Neural-network predictions (not simulated directly).

We ran ML-HSE06 on the (100) face of Mn3Mo2O8(SeO3) in #2 (from the bulk band edges) and found that its ionization energy is 6.6 eV.
We ran ML-r2SCAN on Ni3Ge in #59 and found that its phonon-limited resistivity at 300 K is 11 μΩ cm.
We ran ML-r2SCAN on the (10-11) face of Tl4Zr2Si3O12 in #167 and found that its ionization energy is 5.6 eV.
When Ge5Rh4Sn in #123 is calculated with ML-r2SCAN, the energy of formation is -0.3 eV/atom.
We ran ML-HSE06 on Y2Fe4SnGe3 in #115 and found that its predicted band gap is 0.0 eV.
We ran ML-r2SCAN on BaSr2La in #216 and found that its predicted band gap is 0.0 eV.
We ran ML-RPBE on the (0001) face of Th2Zn17 in #166 and found that its adsorption energy of O by RPBE is -1.4 eV.
When gallium phosphide (110) with a Ti2Pd overlayer is calculated with ML-r2SCAN, the interface energy is -0.1 J/m².